Learned estimates of DFT results for materials that may not exist:

compound; space group; system; functional; azimuthally averaged tensile surface stress [N/m]
Mo5Cu3; P63/mmc; (10-10) surface; ML-r2SCAN; 2.6
Li3Mg8Ag; C2/m; (11-2) surface; ML-r2SCAN; 0.6